Machine-learning estimates, not calculations

1. Fm-3m ScSb(100) on Im-3 IrAs3(100): estimated r²SCAN+rVV10 (remark: this method failed a lab check: work of separation) ideal work of separation (W_sep) 1.11 J/m2
2. Pnma Co2Si(100) grown on R32 Ni3Se2(01-12): estimated r²SCAN+rVV10 ideal work of separation (W_sep) 2.38 J/m2
3. F-43m BN(111)B grown on R-3m RbLaS2(0001): estimated r²SCAN+rVV10 ideal work of separation (W_sep) 0.27 J/m2
4. P6/mmm TiB2(10-11) grown on P-31m Ta2N(11-2-1): estimated r²SCAN+rVV10 ideal work of separation (W_sep) 4.36 J/m2
5. P63mc ZnS(0001)A [4H polytype] on P-3m1 Pr2O3(0001): estimated r²SCAN+rVV10 ideal work of separation (W_sep) 1 J/m2
6. P63/mmc C(0001) on I4/mmm Nd2O2Te(103): estimated r²SCAN+rVV10 (remark: this method failed a lab check: work of separation) ideal work of separation (W_sep) 0.26 J/m2
7. P213 CoSi(110) on I4/mmm TaNi2(112): estimated r²SCAN+rVV10 ideal work of separation (W_sep) 4.39 J/m2
8. P4/nmm TaMoN(001) grown on P-3m1 Ni2In3(01-11): estimated r²SCAN+rVV10 ideal work of separation (W_sep) 1.65 J/m2
9. I4_1/amd Sn(110) grown on Fm-3m KH(100): estimated r²SCAN+rVV10 (remark: this method failed a lab check: work of separation) ideal work of separation (W_sep) 0.38 J/m2
10. P6_3/mmc Hf(10-10) grown on P6_3mc GaN(11-20): estimated r²SCAN+rVV10 (remark: this method failed a lab check: work of separation) ideal work of separation (W_sep) 3.29 J/m2
11. P6_3/mcm Zr5Al3C(10-10) grown on F-43m AlAs(110): estimated r²SCAN+rVV10 (remark: this method failed a lab check: work of separation) ideal work of separation (W_sep) 1.91 J/m2
12. P6_3mc Ru7B3(0001) grown on Fm-3m Pb(111): estimated r²SCAN+rVV10 ideal work of separation (W_sep) 3.05 J/m2
13. Fm-3m La(111) grown on Pm-3m PrMg(111): estimated r²SCAN+rVV10 ideal work of separation (W_sep) 1.72 J/m2
14. Fm-3m VH2(110) grown on P2_1/c XeF4(10-2): estimated r²SCAN+rVV10 (remark: this method failed a lab check: work of separation) ideal work of separation (W_sep) 4.38 J/m2
15. Pm-3n Nb3Pt(111) on Fm-3m Ir(111): estimated r²SCAN+rVV10 ideal work of separation (W_sep) 5.08 J/m2
16. Pm-3m TmIn3(100) grown on P4mm PbTiO3(100): estimated r²SCAN+rVV10 (remark: this method failed a lab check: work of separation) ideal work of separation (W_sep) 1.67 J/m2
17. Fm-3m ScS(100) grown on Pnma Sn2S3(001): estimated r²SCAN+rVV10 (remark: this method failed a lab check: work of separation) ideal work of separation (W_sep) 0.85 J/m2
18. P63/mmc V2GaC(0001) on Fm-3m Cs2PbCl6(100): estimated r²SCAN+rVV10 (remark: this method failed a lab check: work of separation) ideal work of separation (W_sep) 0.77 J/m2
19. Cmcm SrSn(111) grown on Pm-3m VIr3(110): estimated r²SCAN+rVV10 ideal work of separation (W_sep) 3.21 J/m2
20. P6_3mc CdS(0001)B grown on F-43m GaAs(111)A: estimated r²SCAN+rVV10 ideal work of separation (W_sep) 1.69 J/m2
21. Fd-3m LuIr2(110) grown on P6_3/mmc Ti3SiC2(0001): estimated r²SCAN+rVV10 ideal work of separation (W_sep) 5.49 J/m2
22. Fm-3m ZrB12(100) grown on Fd-3m ZnAl2S4(100): estimated r²SCAN+rVV10 (remark: this method failed a lab check: work of separation) ideal work of separation (W_sep) 1.49 J/m2
23. Ta(110) coating on anti-CdI2-type Nb2C(01−12): estimated r²SCAN+rVV10 (remark: this method has passed no lab check, and failed one on pairs that react) separation work 3.95 J/m2
24. Im-3m W(111) grown on P6_3/mmc TaS2(0001): estimated r²SCAN+rVV10 ideal work of separation (W_sep) 2.42 J/m2
25. Cmc2_1 BaMgF4(010) grown on F-43m TiNiSn(110): estimated r²SCAN+rVV10 ideal work of separation (W_sep) 0.94 J/m2
26. Nb(110) coating on FeB-type TiSi(001): estimated r²SCAN+rVV10 (remark: this method has passed no lab check, and failed one on pairs that react) separation work 3.69 J/m2
27. F-43m CdTe(100) on P21/c Ag2SiS3(001): estimated r²SCAN+rVV10 ideal work of separation (W_sep) 0.63 J/m2
28. P2_1/c La2SiO5(010) grown on Cmce Ba5Sb4(201): estimated r²SCAN+rVV10 ideal work of separation (W_sep) 1.15 J/m2
29. Pm-3n Mo3Si(110) on Cmcm SrSn(010): estimated r²SCAN+rVV10 ideal work of separation (W_sep) 1.81 J/m2
30. Fd-3m Lu2Ti2O7(100) grown on P6_3mc CdS(11-20): estimated r²SCAN+rVV10 ideal work of separation (W_sep) 0.76 J/m2
31. Fm-3m LiF(100) grown on Pmc2_1 AlInN2(100) [wurtzite (11-20)]: estimated r²SCAN+rVV10 ideal work of separation (W_sep) 0.73 J/m2
32. Pm-3m TiTc(100) grown on C2/m CuAl(11-2): estimated r²SCAN+rVV10 ideal work of separation (W_sep) 4.19 J/m2